Machine-learning estimates, not calculations

Crystal; Functional; Remark; Work of interfacial separation [J/m²]
MgCN2(01-12)/BaBr2(001); estimated r2SCAN+rVV10; -; 0.45
Dy(10-11)/AlInN2(010) [wurtzite (10-10)]; estimated r2SCAN+rVV10; this method failed a lab check: work of separation; 3.2